Rough figures, taken from calculations and perturbed at random.

What does approximate PBE0 give for the (2+/1+) double donor level above the valence band of the Ca_{Al}-Y_{Al} associate in alpha-Al2O3? about 0.60 eV.
This section concerns InP with a Dy0.8Mg0.2O1.4 overlayer (remark: a learned potential made the glass; this method failed its lab check; 4f levels left out), whose valence band discontinuity (hole barrier) in approximate r2SCAN with hybrid band edges is 1.7 eV.
The approximate r2SCAN meta-GGA (1+/0) donor level above the valence band for the Ti_{Al}-Zr_{Al} associate in alpha-Al2O3 is about 4.34 eV.
The approximate r2SCAN+rVV10 with HSE06 band edges functional places the conduction band discontinuity ΔEc (positive if higher in GdNbO4) for GdNbO4(110) [C2/c]/Nd2O2Se(01-11) [P-3m1] (remark: 4f levels left out) at about 0.0 eV.
Modelling Zr migration by the interstitial mechanism in GaN (P63mc, wurtzite, charge +2) with approximate r2SCAN meta-GGA, one finds that the migration barrier ΔEm in all three dimensions (upper limit) is about 2.0 eV.
In the approximate HSE06 hybrid DFT description of substitutional Fe on the Al or Ga site at the AlAs/GaAs(001) heterointerface (impurity sheet density 1.56×10¹⁴ cm⁻²), the energy at the Al site in bulk AlAs relative to the main interface site is 0.0 eV.
Turning to diffusion of titanium-site gallium via titanium vacancies in C54 TiSi2 (Fddd), the approximate r2SCAN meta-GGA migration barrier ΔEm in all three dimensions (upper limit) amounts to 4.22 eV.
Applied to the V_{Be}-H_{i} associate in alpha-BeO, approximate HSE06 hybrid DFT gives the E_bind (V_{Be}^1- + H_{i}^1+ -> (V_{Be}-H_{i})^0, isolated defects minus complex) as 3.18 eV.
Within approximate r2SCAN+rVV10 with HSE06 band edges, the valence band discontinuity ΔEv (positive if higher in LaOI) for LaOBr on LaOI (remark: this method failed a lab check: barrier for holes) comes to 1.0 eV.
With the approximate r2SCAN meta-GGA functional, the highest transition-state energy among solute hops for diffusion of oxygen-site chlorine via oxygen vacancies in tetragonal SnO (P4/nmm, q=+1) works out to 0.74 eV.
What does approximate r2SCAN meta-GGA give for the three-dimensional migration energy of silver interstitial migration in garnet Y3Al5O12 (Ia-3d, q=+1)? 0.71 eV.
For the three-dimensional migration energy of diffusion of boron-site germanium via boron vacancies in zinc blende BAs (F-43m, q=-2), approximate r2SCAN meta-GGA yields 3.68 eV.
The approximate r2SCAN with HSE06 band edges ΦBp for an Ir/BeTe(001) stack (remark: this method failed a lab check: a barrier's change between two contacts on one III–V crystal; this method failed a lab check: a barrier's change between two nitrides or other such compounds on Si or Ge) is about 0.0 eV.
Applied to the P_{Si}-O_{i} associate in zinc blende Si0.5Ge0.5 (F-43m, compositionally ordered alloy) (remark: P_Si–O_i(+1) can rearrange into a lower defect; P_Si(+1) can rearrange into a lower defect), approximate HSE06 hybrid DFT gives the E_bind (neutral pair from neutral constituents, isolated defects minus complex) as -0.12 eV.
